CdZn<sub>2</sub>Se<sub>3</sub> (space group Cc), Te substitutional on Cd by ML-HSE06 (remark: further charges may be stable) -> donor level (+/0) above E<sub>v</sub> 0.9 eV